InRhF4 (Cmcm); ML-HSE06 hybrid DFT; electronic permittivity: 3.53